Approximate values from a learned model for real and hypothetical materials (not simulated directly).

Calculations on Nb₅Zn₂Al (Pbam, No. 55) with ML-DFT (r2SCAN) yield a plasma frequency of 3.46 eV.

With ML-PBEsol with spin–orbit coupling, we obtain for Ba₅Y₃S₈ (R3̄m, No. 166) a resistivity at 300 K of 24.7 μΩ cm.

With ML-r2SCAN+rVV10, we obtain for two-layer Zr₅P₂S₄ (remark: this method failed a lab check) a work of separation of 0.374 J/m².

Calculations on β-Al0.5In0.5GaO3/β-In0.25Ga1.75O3 on β-Al1.25In0.25Ga0.5O3(010) with an ML model of a dielectric-dependent hybrid with spin–orbit coupling (remark: this method failed a lab check) yield a hole barrier from the first layer into the second of 0.26 eV.

With ML-r2SCAN+D4, we obtain for C₇H₈ClN₃O₄ (Cc, No. 9) an energy of formation of -0.31 eV per atom.

Calculations on Li₃PaPu₂S₆ (C2/m, No. 12) with ML-DFT (r2SCAN) yield a plasma frequency of 0.56 eV.

With ML-DFT (r2SCAN), we obtain for EuNi₂Si₂ (I4/mmm, No. 139) a predicted band gap of 0.00 eV.

Calculations on C₆H₂₀N₄Si (P2, No. 3) with ML-r2SCAN+rVV10 yield an energy of formation of -0.20 eV per atom.